Estimated by a model fitted to DFT

monoclinic ZrO2, Mg on Zr's site next to interstitial Li by ML-predicted HSE06 (remark: shallow levels aren't counted) → transition level above valence band (+1/-1) 1.08 eV
α-quartz GeO2, Lu on Ge's site next to Te on O's site by ML-HSE06 (remark: shallow levels aren't counted) → position of the +4/+3 level above the VBM 0.58 eV
4H-SiC [P63mc], first-neighbour pair formed by the Ti-on-C substitution and an extra O atom between lattice sites by ML-predicted HSE06 (remark: shallow levels aren't counted) → thermodynamic charge transition level (+2/+1) from the valence band 0.84 eV
InGaZnO4 [P2/m], complex of B replacing a Ga atom and a N_O substitution, an ordered alloy by ML-HSE06 (remark: shallow levels aren't counted) → ε(+4/+3) above the valence band maximum 1.23 eV
cuprite Cu2O, N interstitial with Cd at a site normally held by Cu as its nearest neighbour by ML-estimated HSE06 (remark: shallow levels aren't counted) → location of ε(+1/0) above the valence band edge 0.33 eV
zinc-blende GaP, one Hf atom in place of a host Ga atom paired with H at an interstitial site at nearest-neighbour distance by ML-predicted HSE06 (remark: shallow levels aren't counted) → +2/0 thermodynamic level (from VBM) 0.69 eV
alpha-Al2O3 [R-3c], complex of Cl substituting for O and Te on the O site by ML-HSE06 (remark: shallow levels aren't counted) → transition level above valence band (+5/+4) 0.16 eV
bromellite (BeO), La atom occupying a Be site next to Ti in place of one Be atom by estimated HSE06 (remark: shallow levels aren't counted) → energy of the +3/+2 transition above the valence band top 3.32 eV
C [Fd-3m], Li_i defect and the Cl_i defect side by side by estimated HSE06 (remark: shallow levels aren't counted) → thermodynamic charge transition level (0/-1) from the valence band 5.14 eV
β-Ga2O3, Cr atom at an interstitial site beside Be substituting for Ga by estimated HSE06 (remark: shallow levels aren't counted) → thermodynamic +3/+2 level above the valence band 0.51 eV
2H-WS2, single Si atom replacing W in the first coordination shell of an empty S lattice site by ML-estimated HSE06 (remark: shallow levels aren't counted) → transition level above valence band (0/-1) 0.2 eV
zincblende BN, pair made of substitutional S on the N site and an interstitial vanadium atom by surrogate HSE06 hybrid DFT (remark: shallow levels aren't counted) → (+4/+3) thermodynamic transition level above the valence band edge 0.58 eV
monoclinic HfO2, Li on Hf's site next to interstitial Cr by ML-predicted HSE06 (remark: shallow levels aren't counted) → -1/-2 thermodynamic level (from VBM) 3.81 eV
zinc-blende ZnSe, Ge substituting for Zn and Re substituting for Zn on neighbouring sites by estimated HSE06 (remark: shallow levels aren't counted) → thermodynamic charge transition level (+1/0) from the valence band 1.75 eV
α-quartz SiO2 [P3221], one K atom in place of a host Si atom in the first coordination shell of Mg substituting for Si by estimated HSE06 (remark: shallow levels aren't counted) → -1/-2 ionization level above the VBM 3.78 eV
rutile SnO2 [P42/mnm], 1NN complex of K occupying one Sn site with the Ag-on-Sn substitution by ML-estimated HSE06 (remark: shallow levels aren't counted) → 0/-1 ionization level above the VBM 0.99 eV
wurtzite AlN, Sn_Al-Mn_i pair by ML-estimated HSE06 (remark: shallow levels aren't counted) → (+3/+2) level measured from the valence band maximum 1.34 eV
HfSiO4 [I41/amd], Zn substituting for Si and Be on the Hf sublattice on neighbouring sites by surrogate HSE06 (remark: shallow levels aren't counted) → -3/-4 charge-state transition energy above the VBM 2.98 eV
β-Si3N4 [P63/m], iron on the silicon site paired with an iodine atom occupying a nitrogen site by ML-predicted HSE06 (remark: shallow levels aren't counted) → position of the 0/-1 level above the VBM 4.49 eV
wurtzite ZnO, substitutional indium on the zinc sublattice paired with zinc substituting for oxygen by estimated HSE06 (remark: shallow levels aren't counted) → ε(+3/+2) above the valence band maximum 1.26 eV
zinc-blende ZnTe, C on the Te sublattice as a nearest neighbour of Br occupying one Te site by ML-HSE06 (remark: shallow levels aren't counted) → transition level above valence band (+1/-1) 0.1 eV
diamond cubic Si [Fd-3m], S on Si's site next to interstitial vanadium (V, which isn't a vacancy) by ML-predicted HSE06 (remark: shallow levels aren't counted) → (1+/0) level relative to the valence band maximum 0.92 eV
wurtzite GaN, fluorine replacing a nitrogen atom paired with interstitial chromium by ML-HSE06 (remark: shallow levels aren't counted) → E(+3/+2) − E_VBM 1.26 eV
anatase (TiO2), W on Ti's site next to interstitial Ni by surrogate HSE06 (remark: shallow levels aren't counted) → (+4/+3) level measured from the valence band maximum 2.21 eV